ML estimates for materials that may not exist (not simulated directly):

| compound | functional | remark | work of separation [J/m2] |
|---|---|---|---|
| P63mc ZnO(10-10) on Fm-3m RbBr(100) | ML-r2SCAN+rVV10 | this method failed a lab check | 0.56 |
| cubic CaO (100) with a fcc Cu (111) overlayer | ML-r2SCAN+rVV10 | this method failed a lab check | 0.86 |